ML-r2SCAN shifted to the HSE06 gap predicts that Cs2SnF6 (space group No. 225) has an onset of direct absorption at 10 per μm of 8.86 eV.
ML-r2SCAN with HSE06 band edges predicts that substitutional boron on the carbon site (B_C) in Ca2C (space group No. 225) (Δμ at the growth limit of lowest defect ΔHf) (remark: further charges may be stable) has a formation energy with Fermi level at valence band top (charge 0) of 1.56 eV.
ML-DFT (r2SCAN) predicts that TiCdP (space group No. 189) has a unscreened plasma energy of free electrons of 2.26 eV.
ML-DFT (r2SCAN) gives CeInS2 (space group No. 160) a largest longitudinal e of 1.41 C/m².
ML-r2SCAN+rVV10 predicts that Ca3Zn3Sb4 (space group No. 127) has a highest plasma frequency of 1.03 eV.
ML-r2SCAN+U predicts that SnV4O9 (space group No. 85) has an estimated least direct gap slope with log volume of 1.01 eV.
ML-DFT (r2SCAN) predicts that Sr4Si5Mo3PdPt (space group No. 156) has an absorption of a small sphere in water (700 to 1350 nm) of 5.19 μm²/μm³.
ML-DFT (r2SCAN) predicts that B2Mn3Sn (space group No. 194) has a log moment slope with log volume of 1.29.
ML-DFT (r2SCAN) predicts that AgAlTi2O6 (space group Pbam) has an elastic constant (C11) of 232 GPa.
ML-r2SCAN0 predicts that CaAl5Sc5GeO18 (space group No. 26) has a net moment of 0.000 μB/atom.
ML-r2SCAN+rVV10 predicts that AgSc5Se8 (space group F-43m) (at 300 K) has a median free path (heat carriers) of 53 nm.
ML-DFT (r2SCAN) predicts that NaBa4CuO4(CO3)2 (space group No. 121) has a vibrational free energy (50 K) of 73.6 meV/atom.
ML-DFT (r2SCAN) predicts that a (10-12)-oriented Ba2MgO3 surface (space group No. 164) has a filled surface states above valence top of 0.196 eV.
ML-r2SCAN+U+rVV10 shifted to the HSE06 gap predicts that BaMn2In2Pb2Cl12 (space group No. 36) has a Abbe number of 18.7.
ML-HSE06 + spin-orbit coupling predicts that Al0.5Ga0.5P/AlAs0.25P0.75 on GaAs(001) has an estimated second layer's gap of 1.86 eV.
ML-DFT (r2SCAN) gives SrCuMnS3 (space group No. 11) a wavelength (dip in reflectance) of 613 nm.
ML-DFT (r2SCAN) gives CsSmCdSe3 (space group No. 63) a hole density of states mass of 1.46 m_e.
ML-r2SCAN and r2SCAN+rVV10 gives C4H6FN3Zn (space group No. 122) an electronic polarisability of 12.2 Å³ per formula unit.
ML-HSE06 + spin-orbit coupling gives Al0.8125Ga0.1875P/GaAs0.125P0.875 on GaAs0.6P0.4(001) an estimated first layer's gap of 2.00 eV.
ML-DFT (r2SCAN) predicts that SrAg3GaSe4 (space group No. 15) (at 300 kelvin) has a median speed (heat carriers) of 1.31 km/s.
ML-r2SCAN+rVV10 predicts that K2Cu6SO5 (space group No. 1) has a distance to the next conduction band of 0.27 eV.
ML-DFT (r2SCAN) gives Fr2Cs2Cu3F10 (space group No. 136) an elastic constant (C44) of 16.9 GPa.
ML-DFT (r2SCAN) gives HfSc3Al8Co2Ag2 (space group Fm-3m) an elastic constant (C12) of 67 GPa.
ML-r2SCAN+rVV10 shifted to the HSE06 gap gives Sr3AlP3 (space group Pnma) an estimated onset above band gap of 0.410 eV.